Output of a DFT surrogate for possibly hypothetical materials:

When La in Pd at 600 K is calculated with ML-r²SCAN, the free energy of segregation to grain boundaries is -0.94 eV.
When the Rh2Sn/GaP(001) metal-semiconductor junction is calculated with ML-r²SCAN, the interface energy is 0.51 J/m².
When I4/mcm SrS2(112) on Fm-3m ZrO2(111), fit 2 is calculated with ML-r²SCAN+rVV10 with HSE06 band edges, the valence offset (film less substrate) is 3.05 eV.
We ran ML-r²SCAN on Zn and Ag on each other's sites in AgZn2 [Cm] (charge: 0) and found that its energy to exchange two nearby atoms is 0.07 eV.
When the 1L MoS2/a-Hf0.9Zr0.1O2 interface is calculated with ML-r²SCAN with hybrid band edges (remark: a learned potential made the glass; this method failed a lab check), the electron barrier is 2.28 eV.
We ran ML-r²SCAN+D3 on amorphous gallium-arsenic-antimony-selenium (13 at.% Ga, 61 at.% As, 12 at.% Sb and 14 at.% Se) (remark: a learned potential made the glass) and found that its predicted gap without tail states is 1.33 eV.
When amorphous Co92P8 is calculated with ML-r²SCAN (remark: a learned potential made the glass; the modulus is about 15% above a fully relaxed glass's), the Young's modulus is 157 GPa.
We ran an ML model of the study of a defect (r²SCAN, against HSE06's band edges) on Ca at the Bi position (CaBi) in orthorhombic Bi2SiO5 [No. 36] (remark: further charges may be stable) and found that its defect's formation energy in mid-gap, under the growth that favours it is 0.37 eV.
We ran ML-r²SCAN+rVV10 on amorphous antimony-selenium-sulfur (57 at.% Sb, 19 at.% Se and 24 at.% S) (remark: a learned potential made the glass) and found that its Young's modulus is 23.9 GPa.
When La2 O5 W1 [No. 139] is calculated with ML-HSE06, the predicted band gap is 0.59 eV.
When amorphous indium-antimony-selenium (28 at.% In, 11 at.% Sb and 61 at.% Se) is calculated with ML-r²SCAN (remark: a learned potential made the glass), the static dielectric constant is 22.6.
When ordered HfPtSn0.5Ge0.5 [No. 6] is calculated with ML-r²SCAN, the hole mass is 0.64 m_e.